- MgCdSe$_2$ in Cm, #8: ML-r2SCAN+rVV10 shifted to the HSE06 gap direct optical absorption onset E$_{onset}$ at 1 μm⁻¹ 2.56 eV
- Sc$_2$Zn$_7$Ga$_4$Ni$_{18}$Ag$_2$ in P4/mmm, #123: ML-DFT-r2SCAN inverse volume compressibility 165 GPa
- Sc$_5$In$_2$Bi in I4/mcm, #140: ML-DFT-r2SCAN lowest plasmon frequency 13.4 eV
- Cu8BrN4F3 in P21/c: ML-r2SCAN + SOC spin-splitting coefficient α$_{VB}$ 0.0000 eV Å
- NaBa2BiTe in P-43m, at 300 K: ML-DFT-r2SCAN 4ph percentage of the scattering rate of heat-carrying modes 12.1
- ZnAs$_2$ in Pna2$_1$, #33: ML-r2SCAN+rVV10 high-frequency edge of the phonon DOS 281 cm⁻¹
- RbNaThBr$_6$ in P$\bar{3}$1c, #163: ML-r2SCAN+rVV10 shifted to the HSE06 gap double refraction at long wavelengths 0.0059
- Ba4Se3Te in Pm: ML-r2SCAN+rVV10 vibrational energy at 0 K 17.1 meV atom⁻¹
- BaBePF in P4/nmm: ML-DFT-r2SCAN elastic constant C$_{11}$ 134 GPa
- Cs$_4$Co$_3$F$_{10}$ in P$\bar{1}$, #2: ML-r2SCAN+U magnetization M 0.000 μB per atom
- Y$_2$Au$_4$Ge$_3$Si in P$\bar{4}$m2, #115: ML-DFT-r2SCAN hyperbolic window width 0.000 eV
- Hf$_2$Cu$_{12}$P$_7$ in P$\bar{6}$, #174: ML-DFT-r2SCAN speed of sound (longitudinal) 5.17 km/s
- ZrRhInGa in Pmmm, #47: ML-DFT-r2SCAN ρ$_{0λ}$ along the best axis 11.7 ×10⁻¹⁶ Ω m²
- Pr$_2$WN$_4$ in Fddd, #70, N-on-W antisite defect (N$_\text{W}$), in the growth regime where the defect forms most readily: ML-r2SCAN+rVV10 with HSE06 band edges (remark: further charges may be stable) energy of formation for net charge +1 with the electron chemical potential at the VBM 5.00 eV
- InSnS$_2$ in P4/mmm, #123: ML-r2SCAN+rVV10 modulus of elasticity 64 GPa
- Cd(SH)Cl in C2/m, #12: ML-r2SCAN shifted to the HSE06 gap double refraction at long wavelengths 0.059
- Sr$_3$Zn$_6$InSn$_4$Pb$_4$ in P2$_1$/c, #14: ML-DFT-r2SCAN Poisson's ratio (μ) 0.303
- Sc4Cr5MoO24 in P21212: ML-r2SCAN shifted to the HSE06 gap estimated absorption onset relative to the band gap 0.098 eV
- KNa$_3$Tb$_4$Te$_8$ in R$\bar{3}$m, #166: ML-r2SCAN+rVV10 (remark: 4f levels left out) rate of change of the band gap with pressure -78 meV/GPa
- CaMn(BO$_3$)$_2$ in R$\bar{3}$, #148: ML-r2SCAN+U shifted to the HSE06 gap direct optical absorption onset E$_{onset}$ at 1 μm⁻¹ 3.86 eV
- amorphous Zn$_{0.67}$Pb$_{0.33}$O: ML-r2SCAN+rVV10 (remark: a learned potential made the glass) mean bond length 2.124 Å
- CaInSiH in P3m1: ML-r2SCAN shifted to the HSE06 gap optical anisotropy Δn (589 nm) 0.85
- CaZn2V3O8 in P1: ML-r2SCAN+U Pugh's ductility index (B/G) 2.53
- Mg$_2$Ti$_4$Al$_3$C$_3$ in C2/c, #15: ML-DFT-r2SCAN interconnect figure of merit ρλ 23.6 ×10⁻¹⁶ Ω m²